Surrogate-model predictions

The (Cu_i–Li_i) defect complex in elemental silicon was studied in ML-estimated HSE06 (remark: shallow levels aren't counted), where its trap level E_t − E_v (+1/0) equals 0.93 eV.
Re on Ga's site next to Sr on Ga's site in beta-Ga2O3 [C2/m] was studied in estimated HSE06 (remark: shallow levels aren't counted), where its acceptor ionization energy (0/-1) equals 3.97 eV.
Within surrogate HSE06, Y on Zn's site next to interstitial vanadium (V, which isn't a vacancy) in ZnTe [F-43m] (remark: shallow levels aren't counted) is found to have a trap level E_t − E_v (+1/0) of 1.75 eV.
The (Ag_Cd–V_Cd) defect complex in cadmium(II) telluride was studied in ML-predicted HSE06 (remark: shallow levels aren't counted), where its trap level E_t − E_v (-1/-2) equals 0.92 eV.
Within surrogate HSE06, the (W_Al–Y_Al) defect complex in aluminium nitride (remark: shallow levels aren't counted) is found to have a trap level E_t − E_v (+2/+1) of 2.46 eV.
The (Cl_C–Sc_Si) defect complex in 4H-carborundum was studied in estimated HSE06 (remark: shallow levels aren't counted), where its acceptor ionization energy (0/-1) equals 2.84 eV.
The (V_O–Fe_i) defect complex in cubic yttrium sesquioxide was studied in surrogate HSE06 (remark: shallow levels aren't counted), where its trap level E_t − E_v (+3/+2) equals 2.48 eV.
The (V_Hf–Na_i) defect complex in ordered Hf0.5Zr0.5O2 [Pc, no. 7] (ordered alloy structure) was studied in surrogate HSE06 (remark: shallow levels aren't counted), where its acceptor ionization energy (0/-1) equals 1.49 eV.
Within estimated HSE06, the (Fe_Si–C_i) defect complex in zirconium(IV) silicate [I41/amd, no. 141] (remark: shallow levels aren't counted) is found to have a trap level E_t − E_v (+2/+1) of 3.05 eV.
The (Ca_F–I_F) defect complex in calcium difluoride [Fm-3m, no. 225] was studied in estimated HSE06 (remark: shallow levels aren't counted), where its trap level E_t − E_v (+4/+3) equals 2.07 eV.
Within ML-HSE06, the (Be_In–C_i) defect complex in bixbyite diindium trioxide (remark: shallow levels aren't counted) is found to have a trap level E_t − E_v (+3/+1) of 2.33 eV.
Si on O's site next to interstitial Mn in InGaZnO4 [P2/m] (an ordered alloy) was studied in estimated HSE06 (remark: shallow levels aren't counted), where its trap level E_t − E_v (+3/+2) equals 1.18 eV.
The (In_Mo–Ta_Mo) defect complex in molybdenite (moly disulfide) [P63/mmc, no. 194] was studied in ML-HSE06 (remark: shallow levels aren't counted), where its trap level E_t − E_v (-2/-3) equals 0.88 eV.
Within surrogate HSE06, the (Al_W–B_W) defect complex in 2H-tungsten(IV) selenide [P63/mmc, no. 194] (remark: shallow levels aren't counted) is found to have a trap level E_t − E_v (-2/-3) of 0.97 eV.
The (Cl_O–In_Zr) defect complex in m-zirconium(IV) oxide was studied in surrogate HSE06 (remark: shallow levels aren't counted), where its acceptor ionization energy (0/-1) equals 4.94 eV.
Within ML-estimated HSE06, the (Cu_Mg–Te_O) defect complex in magnesium monoxide (remark: shallow levels aren't counted) is found to have a trap level E_t − E_v (+4/+3) of 0.17 eV.
Within estimated HSE06, a Li-for-Si substitution next to a vanadium interstitial in alpha-quartz silicon(IV) oxide [P3221, no. 154] (remark: shallow levels aren't counted) is found to have a trap level E_t − E_v (-1/-2) of 5.21 eV.
Within ML-predicted HSE06, the (Ta_Ge–Ti_Ge) defect complex in alpha-quartz germanium(IV) oxide (remark: shallow levels aren't counted) is found to have a trap level E_t − E_v (+1/0) of 5.03 eV.
The (La_Ge–V_Si) defect complex in zinc-blende Si0.5Ge0.5 (ordered alloy structure) was studied in ML-estimated HSE06 (remark: shallow levels aren't counted), where its trap level E_t − E_v (-1/-2) equals 0.99 eV.
Within ML-estimated HSE06, the (Ga_P–P_i) defect complex in indium monophosphide (remark: shallow levels aren't counted) is found to have a trap level E_t − E_v (+1/0) of 1.05 eV.
The (Al_La–Sn_La) defect complex in hexagonal lanthanum sesquioxide was studied in ML-predicted HSE06 (remark: shallow levels aren't counted), where its trap level E_t − E_v (+2/+1) equals 0.6 eV.
The (N_B–Sb_B) defect complex in h-boron nitride [P63/mmc, no. 194] was studied in estimated HSE06 (remark: shallow levels aren't counted), where its trap level E_t − E_v (+2/+1) equals 2.05 eV.
Within ML-HSE06, the (Be_Hf–Co_i) defect complex in baddeleyite-type hafnium(IV) oxide (remark: shallow levels aren't counted) is found to have a trap level E_t − E_v (-2/-3) of 5.54 eV.
Within ML-predicted HSE06, the (Te_O–Te_O) defect complex in zinc monoxide (remark: shallow levels aren't counted) is found to have a trap level E_t − E_v (+2/+1) of 0.83 eV.